Formula  Method  Remark  Predicted optical gap E_opt from Tauc extrapolation [eV]
amorphous Zr71Y29 oxynitride with 50% N  ML-r2SCAN with HSE06's shift  a learned potential made the glass; this method failed a lab check  3.04
amorphous Ge60Sb11Te19Se10  ML-r2SCAN with HSE06's shift  a learned potential made the glass; this method failed a lab check  0.34
amorphous Ti43Ba27Bi16B14 oxide  ML-r2SCAN with HSE06's shift  a learned potential made the glass; this method failed a lab check  4.05
glassy Ge32Si23Se45  ML-r2SCAN with HSE06's shift  a learned potential made the glass; this method failed a lab check  1.10
glassy (Sc2O3)0.852(ZnO)0.148  ML-r2SCAN with HSE06's shift  a learned potential made the glass; this method failed a lab check  5.30
glassy (HfO2)0.623(In2O3)0.299(SnO2)0.078  ML-r2SCAN with HSE06's shift  a learned potential made the glass; this method failed a lab check  3.53
glassy PO2.212N0.192  ML-r2SCAN with HSE06's shift  a learned potential made the glass; this method failed a lab check  6.72
glassy Si16Te63Se21  ML-r2SCAN with HSE06's shift  a learned potential made the glass; this method failed a lab check  0.79